Tl4Mg3O9 (Cm)
functional: ML-r²SCAN0
remark: without LO-TO splitting
highest optical phonon frequency at Γ: 624 cm-1